Surrogate-model predictions

compound, symmetry, case, theory, remark, result
zircon-type HfSiO4, -, Ti_Hf-Ni_i complex, ML-HSE06, -, pair binding energy (Ti_Hf(0) + Ni_i(+1) → Ti_Hf–Ni_i(+1)) 0.53 eV
wurtzite AlN, -, single Li atom replacing Al with C at an interstitial site as its nearest neighbour, ML-predicted HSE06, shallow levels aren't counted, transition level above valence band (+3/+2) 0.72 eV
cubic diamond (C), -, interstitial K next to interstitial Mn, ML-estimated HSE06, shallow levels aren't counted, E(+1/0) − E_VBM 3.8 eV
ZnTe, F-43m, "iron migration by the interstitial mechanism, zinc-blende, charge +2", ML-r2SCAN, -, migration energy 0.46 eV
4H-SiC, P63mc, K on Si's site next to Ti on Si's site, estimated HSE06, shallow levels aren't counted, transition level above valence band (0/-1) 0.94 eV
α-Al2O3, -, Ga_Al-S_O complex, surrogate HSE06, shallow levels aren't counted, +4/+2 charge-state transition energy above the VBM 0.61 eV
α-quartz SiO2, -, complex of germanium replacing a silicon atom and interstitial lithium, ML-predicted HSE06, -, binding energy associated with Ge_Si(0) + Li_i(+1) → Ge_Si–Li_i(+1) 0.02 eV
beta-Si3N4, -, complex of sodium at a silicon site and a Sn_Si substitution, ML-estimated HSE06, -, reaction energy gain for Na_Si(-1) + Sn_Si(0) → Na_Si–Sn_Si(-1) 0.45 eV